Machine-learning estimates for materials that may not exist (not simulated directly).

Within ML-DD-RSH-CAM, a missing N atom (v_{N}) in CuAsN2 in I-42d (remark: further charges may be stable) is found to have an acceptor level (0/1-) below Ec of 0.68 eV.

Pd on S's site in Cu2HgSiTe3S in Cm was studied in ML-DFT-HSE06 (remark: further charges may be stable), where its acceptor level (0/1-) below Ec equals 0.30 eV.